Neural-network predictions (not calculations)

At the ML model of a dielectric-dependent hybrid with spin–orbit coupling level, the β-(AlₓGa₁₋ₓ)₂O₃ (x = 0.125)/β-Ga₂O₃ interface, (010) orientation, at the in-plane lattice constant of β-In₀.₂₅Ga₁.₇₅O₃ (remark: this method failed a lab check) shows an electron barrier from the first layer into the second of -0.22 eV.
At the ML model of a dielectric-dependent hybrid with spin–orbit coupling level, the NaTaO₃/CaTiO₃ interface, (001) orientation, at the in-plane lattice constant of SrZrO₃ (remark: this method failed a lab check) shows an electron barrier from the first layer into the second of -0.23 eV.
At the ML model of a dielectric-dependent hybrid with spin–orbit coupling level, the LaScO₃/PbSnₓTi₁₋ₓO₃ (x = 0.5) interface, (001) orientation, at the in-plane lattice constant of Ba₀.₅Pb₀.₅TiO₃ (remark: this method failed a lab check) shows an electron barrier from the first layer into the second of -2.23 eV.
At the ML model of a dielectric-dependent hybrid with spin–orbit coupling level, Ba0.5Pb0.5ZrO3/BaZrO3 on CaZrO3(001) (remark: this method failed a lab check) shows an electron barrier from the first layer into the second of 0.23 eV.
According to an ML model of a dielectric-dependent hybrid with spin–orbit coupling, the NaTaO₃/YInO₃ interface, (001) orientation, at the in-plane lattice constant of CaZr₀.₅Sn₀.₅O₃ (remark: this method failed a lab check) has an electron barrier from the first layer into the second of 0.97 eV.
According to an ML model of a dielectric-dependent hybrid with spin–orbit coupling, the KNbO₃/SrZrₓHf₁₋ₓO₃ (x = 0.5) interface, (001) orientation, at the in-plane lattice constant of PbHf₀.₂₅Sn₀.₇₅O₃ (remark: this method failed a lab check) has an electron barrier from the first layer into the second of 2.73 eV.
At the ML model of a dielectric-dependent hybrid with spin–orbit coupling level, the YₓBi₁₋ₓScO₃ (x = 0.5)/KₓAg₁₋ₓNbO₃ (x = 0.5) interface, (001) orientation, at the in-plane lattice constant of SrTiO₃ (remark: this method failed a lab check) shows an electron barrier from the first layer into the second of -2.17 eV.
According to an ML model of a dielectric-dependent hybrid with spin–orbit coupling, the SrZrₓSn₁₋ₓO₃ (x = 0.5)/LaAlₓLu₁₋ₓO₃ (x = 0.5) interface, (001) orientation, at the in-plane lattice constant of La₀.₅Bi₀.₅ScO₃ (remark: this method failed a lab check) has an electron barrier from the first layer into the second of 0.56 eV.
According to an ML model of a dielectric-dependent hybrid with spin–orbit coupling, the β-(AlₓGa₁₋ₓ)₂O₃ (x = 0.375)/β-AlInₓGa₁₋ₓO₃ (x = 0.5) interface, (010) orientation, at the in-plane lattice constant of β-In₀.₂₅Ga₁.₇₅O₃ (remark: this method failed a lab check) has an electron barrier from the first layer into the second of -0.61 eV.
At the ML model of a dielectric-dependent hybrid with spin–orbit coupling level, the Sr₀.₅Pb₀.₅Zr₀.₂₅Hf₀.₇₅O₃/BaHfₓSn₁₋ₓO₃ (x = 0.5) interface, (001) orientation, at the in-plane lattice constant of PbTiO₃ (remark: this method failed a lab check) shows an electron barrier from the first layer into the second of 1.49 eV.
According to an ML model of a dielectric-dependent hybrid with spin–orbit coupling, the β-(AlₓGa₁₋ₓ)₂O₃ (x = 0.375)/β-(AlₓIn₁₋ₓ)₂O₃ (x = 0.75) interface, (001) orientation, at the in-plane lattice constant of β-Ga₂O₃ (remark: this method failed a lab check) has an electron barrier from the first layer into the second of 0.18 eV.
At the ML model of a dielectric-dependent hybrid with spin–orbit coupling level, the β-(AlₓIn₁₋ₓ)₂O₃ (x = 0.75)/β-AlGaO₃ interface, (2̄01) orientation, at the in-plane lattice constant of β-Al₀.₂₅Ga₁.₇₅O₃ (remark: this method failed a lab check) shows an electron barrier from the first layer into the second of -0.12 eV.
At the ML model of a dielectric-dependent hybrid with spin–orbit coupling level, the β-Al₀.₇₅In₀.₅Ga₀.₇₅O₃/β-(AlₓGa₁₋ₓ)₂O₃ (x = 0.125) interface, (010) orientation, at the in-plane lattice constant of β-Al₀.₅In₀.₅GaO₃ (remark: this method failed a lab check) shows an electron barrier from the first layer into the second of 0.14 eV.
At the ML model of a dielectric-dependent hybrid with spin–orbit coupling level, the AgTaO₃/SrSnO₃ interface, (001) orientation, at the in-plane lattice constant of Ba₀.₅Sr₀.₅TiO₃ (remark: this method failed a lab check) shows an electron barrier from the first layer into the second of 0.12 eV.
At the ML model of a dielectric-dependent hybrid with spin–orbit coupling level, the LaₓY₁₋ₓScO₃ (x = 0.5)/LaGaₓIn₁₋ₓO₃ (x = 0.75) interface, (001) orientation, at the in-plane lattice constant of KTa₀.₅Nb₀.₅O₃ (remark: this method failed a lab check) shows an electron barrier from the first layer into the second of -0.88 eV.
At the ML model of a dielectric-dependent hybrid with spin–orbit coupling level, the PbSnO₃/LaScO₃ interface, (001) orientation, at the in-plane lattice constant of GdScO₃ (remark: this method failed a lab check) shows an electron barrier from the first layer into the second of 2.58 eV.